Estimated by a model fitted to DFT

Crystal, Space group, System, Theory, Result
Ga2O3, -, "interstitial He atoms carrying total charge +2, β-phase", ML-estimated r2SCAN, long-range migration barrier 0.72 eV
polar orthorhombic HfO2, -, 0 state of Fe_int, estimated r2SCAN, rate-limiting migration barrier 1.78 eV
ZnSe, F-43m, "mobile interstitial Co carrying total charge -1, zinc-blende", ML-predicted r2SCAN, migration barrier 0.66 eV
Al2O3, C2/m, "interstitial Mo atom with charge +3, θ-phase", ML-predicted r2SCAN, hopping barrier for long-range diffusion 1.67 eV